Neural-network predictions for known or invented materials (not simulated directly)

[ML-r2SCAN] InGaCa3 (space group Cmcm): plasma frequency = 4.2 eV
[ML-HSE06] Ba24IrNb15O64 (space group R3m): predicted band gap = 2.5 eV
[ML-r2SCAN+rVV10] amorphous Si0.37Mg0.29Pb0.2Sr0.14O0.548N0.548 (remark: a learned potential made the glass): density = 4.5 g/cm³
[ML-r2SCANh] calcium peroxide (space group I-4m2): electronic permittivity = 3.0
[ML-r2SCAN+rVV10 with HSE06 band edges] Cu(111)/wolframite-type ZnWO4(010) interface: electron barrier = 0.7 eV
[ML-r2SCAN] Ir3La3Se4(210) (space group I-43d): surface energy = 0.7 J/m2
[ML-r2SCAN] amorphous Si0.8La0.2O0.815N0.723 (remark: a learned potential made the glass): static dielectric constant = 11
[ML-r2SCAN] manganese monosilicide (space group Imma): plasma frequency = 2.9 eV
[ML-r2SCAN] Li10Mo3W2O20 (space group P-1): predicted band gap = 3.6 eV
[ML-r2SCAN] Ti3Te (space group Cmcm), (130) surface: work function = 3.7 eV
[ML-r2SCAN] CuZr14As9 (space group P-1): shear modulus = 70 GPa
[ML-r2SCAN] Ba5Cd2Tl11 (space group Amm2): predicted band gap = 0.0 eV
[ML-r2SCAN+rVV10] bilayer NbRhTe4 (remark: this method failed a lab check): work of separation = 0.37 J/m²
[ML-r2SCAN+rVV10 with HSE06 band edges] Al(110) contact to ML WSSe (Se side down) (remark: this method failed a lab check): electron barrier = 0.7 eV
[ML-r2SCAN+rVV10 with HSE06 band edges] Cu3Au(111)/orthorhombic perovskite-type CaSnO3(001) interface: electron barrier = 0.9 eV
[an ML model of the study of adsorption in HSE06+D4 (starting from r2SCAN's structures)] CuRh2Mn(102) (space group P4/mmm): adsorption energy of CH3 by HSE06+D4 = 0.3 eV
[ML-r2SCAN] Al2CoNi (space group P4/mmm), Co and Ni on each other's sites, charge: 0: energy to exchange two nearby atoms = 0.1 eV
[ML-r2SCAN with HSE06's shift] amorphous Ge52Te29Se19 (at.%) (remark: a learned potential made the glass; this method failed a lab check): predicted Tauc gap = 0.5 eV
[ML-PBEsol] Ga2LaSr (space group P21/m): bulk modulus = 42 GPa
[ML-HSE06 + spin-orbit coupling] Hg0.125Zn0.875S0.375Te0.625/In0.5625Al0.4375P heterojunction, pseudomorphic on GaAs(110) (remark: this method failed a lab check): hole barrier from the first layer into the second = 0.6 eV
[ML-r2SCAN+rVV10 with HSE06 band edges] CuBSe2(101)/Sc2Te3(001): valence offset (film less substrate) = -0.4 eV
[ML-r2SCAN] amorphous (Ta2O5)0.5(SiO2)0.231(TiO2)0.231(Ga2O3)0.038 (remark: a learned potential made the glass): static dielectric constant = 16
[ML-r2SCAN] Fe17Ge8 (space group Im-3m) (remark: without LO-TO splitting): top optical phonon = 301 cm-1
[ML-r2SCAN+rVV10] Ba2P3HIrPd (space group P21/m): predicted band gap = 0.0 eV